Learned estimates of DFT results (not calculations):

Compound  Space group  System  Theory  Phonon frequency at which cumulative κ_lat reaches 50% of the total [cm^-1]
CrNbO4  C2/m, monoclinic  evaluated at temperature T = 300 K  ML-r2SCAN+U  78.7
SrSbH10C7O5  Fd-3m, cubic  evaluated at temperature T = 300 K  ML-r2SCAN  40.0
Ba3Fe2O5  Immm  at 300 K  ML-r2SCAN+U  54.3
CdBr2  C2/m  at 300 K  ML-r2SCAN+rVV10  30.3
Ra2GeSi3O10  P21, monoclinic  evaluated at temperature T = 300 K  ML-r2SCAN  43.6
Cr3InSbIrSe8  C2, monoclinic  evaluated at temperature T = 300 K  ML-r2SCAN  31.5
Bi3MnAlS7  P63  at 300 K  ML-r2SCAN  25.2
NiSO(CO4)  C2/c, monoclinic  evaluated at temperature T = 300 K  ML-r2SCAN+U  70.7
Ba2Ge  Pnma, orthorhombic  evaluated at temperature T = 300 K  ML-r2SCAN  26.7
Li2CuVSe2S2  Pmn21, orthorhombic  evaluated at temperature T = 300 K  ML-r2SCAN  30.9
ScYTeO6  P-31c, trigonal  evaluated at temperature T = 300 K  ML-r2SCAN  69.8
LaGe2O3F5  P1, triclinic  evaluated at temperature T = 300 K  ML-r2SCAN  46.2
CaGa2SiAs4  I-42m, tetragonal  evaluated at temperature T = 300 K  ML-r2SCAN  50.0
As2FeMoO6  R3, rhombohedral  evaluated at temperature T = 300 K  ML-r2SCAN+U  44.7
Ba2B2Te5  P21/c, monoclinic  evaluated at temperature T = 300 K  ML-r2SCAN  21.5
Ba12Sn4SeS16  P-1, triclinic  evaluated at temperature T = 300 K  ML-r2SCAN+rVV10  26.2
Li2PrCl5  Pnma, orthorhombic  evaluated at temperature T = 300 K  ML-r2SCAN+rVV10  36.2
Y2ZnSe4  P63mc, hexagonal  evaluated at temperature T = 300 K  ML-r2SCAN+rVV10  34.2
SmOBr  P4/nmm  at 300 K  ML-r2SCAN  74.8
Ti2Pt2ScBi  I-42d  at 300 K  ML-r2SCAN  42.2
cubic Tb2O3  -  evaluated at temperature T = 300 K  ML-r2SCAN  47.8
ZnCd4Se5  R3m, rhombohedral  evaluated at temperature T = 300 K  ML-r2SCAN+rVV10  28.1
Ba3P14  P21/c, monoclinic  evaluated at temperature T = 300 K  ML-r2SCAN  27.8
CaVO(AsO4)  C2/c, monoclinic  evaluated at temperature T = 300 K  ML-r2SCAN+U  82.7
Sr4Al2NiPb2Se10  P1, triclinic  evaluated at temperature T = 300 K  ML-r2SCAN+rVV10  26.4
Mg3CdS4  P-43m, cubic  evaluated at temperature T = 300 K  ML-r2SCAN  48.4
In2AlS3  Cc, monoclinic  evaluated at temperature T = 300 K  ML-r2SCAN  26.1
Re4Ge2Si5  P-4c2, tetragonal  evaluated at temperature T = 300 K  ML-r2SCAN  61.9
C10H7Br5O2  Cc, monoclinic  evaluated at temperature T = 300 K  ML-r2SCAN+rVV10  30.6
K2Li2Ho4GeS9  P21212, orthorhombic  evaluated at temperature T = 300 K  ML-r2SCAN+rVV10  36.9
CoTeO4  P21/c  at 300 K  ML-r2SCAN+U  85.8
Cs3Li6ErSb4Ru  P21, monoclinic  evaluated at temperature T = 300 K  ML-r2SCAN  28.0